Calculated results with some random noise added

| Formula | Symmetry | Case | Functional | Remark | Result |
|---|---|---|---|---|---|
| zinc-blende InP | - | nearest-neighbor pair of substitutional Si on the In sublattice and substitutional Cd on the In sublattice | approximate HSE06 | - | association energy for Cd_In(-1) + Si_In(+1) → Cd_In–Si_In(0) 0.49 eV |
| β-Ga2O3 | - | first-neighbour pair formed by a vacancy left by a missing Ga atom and a single Be atom replacing Ga | approximate HSE06 | Be_Ga–v_Ga(0) can rearrange into a lower defect; Be_Ga–v_Ga can rearrange into a lower defect; v_Ga(+1) can rearrange into a lower defect; the host may rearrange around v_Ga(+1); v_Ga can rearrange into a lower defect | defect-pair binding energy for Be_Ga(-1) + v_Ga(+1) → Be_Ga–v_Ga(0) 0.11 eV |
| wurtzite AlN | P63mc | complex of a Mg atom occupying an Al site and Zn replacing an Al atom | approximate HSE06 | - | binding energy evaluated at the conduction band's bottom -0.42 eV |
| bulk 2H-MoS2 | - | one N atom in place of a host S atom as a nearest neighbour of Ti substituting for Mo | approximate HSE06 | - | binding energy, neutral complex from neutral partners -0.03 eV |
| InGaZnO4 | P2/m | complex of the Al_Zn substitutional defect and the Si-on-Ga substitution at nearest-neighbour separation, an ordered alloy | approximate HSE06 | - | equilibrium binding energy at the valence band's top -0.45 eV |
| hexagonal GaN | - | first-neighbour pair formed by Zn at a site normally held by Ga and a single Mg atom replacing Ga | approximate HSE06 | - | binding energy of the complex formed via Mg_Ga(-1) + Zn_Ga(0) → Mg_Ga–Zn_Ga(-1) 0.52 eV |
| baddeleyite-type HfO2 | - | Si on Hf's site next to W on Hf's site | approximate HSE06 | - | binding energy evaluated at the host's own trapped hole's level 0.52 eV |
| zinc-blende GaP | - | Mg occupying one Ga site adjacent to H at an interstitial site | approximate HSE06 | - | binding energy (positive if they attract) (Mg_Ga(-1) + H_i(+1) → Mg_Ga–H_i(0)) 0.67 eV |
| α-Al2O3 | R-3c | fluorine in place of one oxygen atom next to hafnium on the aluminum site | approximate HSE06 | - | binding energy of the complex formed via F_O(+1) + Hf_Al(+1) → F_O–Hf_Al(+2) -0.62 eV |
| cubic BN | - | complex of a C atom occupying a B site and a V_N vacancy | approximate HSE06 | C_B–v_N can rearrange into a lower defect; v_N can rearrange into a lower defect | association energy for C_B(+1) + v_N(-1) → C_B–v_N(0) 3.32 eV |
| cuprite Cu2O | - | vacancy left by a missing Cu atom directly beside the Zn_Cu substitutional defect | approximate HSE06 | - | binding energy (positive if they attract) (Zn_Cu(+1) + v_Cu(-1) → Zn_Cu–v_Cu(0)) 1.76 eV |
| 3C-SiC | - | N_C-O_C complex | approximate HSE06 | - | binding energy (positive if they attract) (between neutral defects) -0.44 eV |